# Predictions of a model fitted to DFT for known or invented materials (not simulated directly)

With ML-r2SCAN+rVV10, we obtain for Na2VCl6 [R-3] a predicted band gap of 0.53 eV.

Calculations on CuSc6S5 [C2/m] with ML-HSE06 yield a predicted band gap of 0.00 eV.

With ML-RPBE, we obtain for a FrNaPo(112) slab [P4/nmm] a H adsorption energy (RPBE) of 1.12 eV.

With ML-HSE06, we obtain for the (110) surface of K4V2O5Se2 [C2/m] (from the bulk band edges) a VBM depth below vacuum of 5.07 eV.

Calculations on Zr15Ti4V9C4N3 [Cmm2] with ML-r2SCAN yield an electrical resistivity at 300 K of 156 μΩ-cm.

With ML-r2SCAN+rVV10, we obtain for ordered K2CuSb0.5As0.5 [Amm2] (remark: without LO-TO splitting) a highest phonon wavenumber at q = 0 (without LO–TO splitting) of 273 cm-1.

Calculations on Bi and O on each other's sites in In3GaBi4O12 [R3c] (charge: 0) with ML-r2SCAN yield a formation energy of a close antisite pair of 6.09 eV.

With ML-evGW0, we obtain for ordered Zn2Si2.5Sn2.5O12 [P1] a predicted band gap of 5.48 eV.

Calculations on C12H6F2N2O2 [P-1] with ML-r2SCAN yield a hole mass of 5.9 m_0.

With ML-r2SCAN+rVV10 with HSE06 band edges, we obtain for monolayer WSi2N4/ZrN (100) (remark: this method failed a lab check) a Schottky barrier height for electrons of -0.05 eV.

With ML-r2SCAN, we obtain for Ag8Al [I4/mmm] a formation energy of 0.01 eV per atom.

Calculations on non-crystalline Cu63W37 with ML-r2SCAN (remark: a learned potential made the glass) yield a density of 13.34 g cm⁻³.

Calculations on As39In11S31Sb19 glass with ML-r2SCAN (remark: a learned potential made the glass) yield a static relative permittivity of 23.5.

Calculations on Tl2UCl5F [Pmmn] with ML-r2SCAN+rVV10 yield a predicted band gap of 1.18 eV.

With ML-r2SCAN, we obtain for HfO2 covered by crystalline Hf3TiC4 (remark: a learned potential made the glass; this method failed a lab check) an effective metal work function of 4.68 eV.

Calculations on ZrO2 covered by V3Pt with ML-r2SCAN (remark: a learned potential made the glass; this method failed a lab check) yield an effective metal work function of 4.11 eV.